Crystal & Space group & Functional & Shear modulus [GPa] \\
\hline
tetragonal Y₂Mn₆CuPd₄Ru & P4/mmm & ML-r2SCAN meta-GGA & 50 \\
orthorhombic FePt₁₅O₁₆ & Fmm2 & ML-r2SCAN meta-GGA & 46.0 \\
orthorhombic C₇H₇ClCuN & Ibca & ML-r2SCAN+rVV10 & 6.4 \\
Sc5Al6In3H2O22 & C2/c & ML-r2SCAN meta-GGA & 82 \\
tetragonal YRh₂Si₂ & I4/mmm & ML-r2SCAN meta-GGA & 99 \\
orthorhombic Cs₂Au₂Sn & Fdd2 & ML-r2SCAN meta-GGA & 6.8 \\
hexagonal Pd₆AlSn₂ & P-62m & ML-r2SCAN meta-GGA & 38.3 \\
cubic Zr₇Te & Fm-3m & ML-DFT (PBEsol) & 35.6 \\
orthorhombic Ag₂₂Cd₁₄Zn₈S₉ & Amm2 & ML-r2SCAN+rVV10 & 26.3 \\
cubic Ti₃GaC₄ & Pm-3m & ML-r2SCAN meta-GGA & 149 \\
orthorhombic Ge₂MnSiTe₂S₂ & Fmm2 & ML-r2SCAN+rVV10 & 18.5 \\
tetragonal SrMg₃Zn₄Sn₅ & I4/mmm & ML-DFT (PBEsol) & 15.9 \\